Rough figures, taken from calculations and perturbed at random

formula, space group, system, theory, remark, result
HfO2, Pca21, Mg-on-Hf substitution in the first coordination shell of Sc on the Hf sublattice, approximate HSE06, the host may rearrange around Mg_Hf(0), neutral-state association energy 0.65 eV
4H-SiC, P63mc, "vanadium (V, which isn't a vacancy) on Si's site next to interstitial F", approximate HSE06, -, binding energy (positive if they attract) (between neutral defects) 1.7 eV
α-Al2O3, -, complex of an empty O lattice site and interstitial H at nearest-neighbour separation, approximate HSE06, -, fixed-charge binding energy for v_O(-2) + H_i(-1) → v_O–H_i(-3) 1.03 eV
"Hf0.5Zr0.5O2 in hafnia's polar orthorhombic form, with Hf and Zr in alternate (001) planes", -, single Zr vacancy and substitutional F on the O site on neighbouring sites, approximate HSE06, the host may rearrange around F_O–v_Zr(0); F_O–v_Zr can rearrange into a lower defect; the host may rearrange around v_Zr(-1); v_Zr can rearrange into a lower defect, fixed-charge binding energy (q = 0) 0.85 eV